Machine-learning estimates for known or invented materials (not simulated directly).

crystal & symmetry & method & imaginary part of the interband dielectric function at 0.75 eV \\
\hline
Sc2Be2Al2Fe & P4/nmm & ML-r2SCAN meta-GGA & 44.7 \\
In7B3Pd47Pt7 & P-1 & ML-r2SCAN meta-GGA & 72 \\
Nb3SbBi2 & Cmc21 & ML-r2SCAN meta-GGA & 41.8 \\
SnNi9Cu6Zr4Sr6 & Immm & ML-r2SCAN meta-GGA & 39.7 \\
Al2Cu3Pd4 & P-3m1 & ML-r2SCAN meta-GGA & 47.2 \\
Pd3Ir4Co & P4/mmm & ML-r2SCAN meta-GGA & 123 \\
Ba9Nd7C6Se8 & R-3m & ML-r2SCAN+rVV10 & 1.85 \\
Zn3PtY & Cmcm & ML-r2SCAN meta-GGA & 63 \\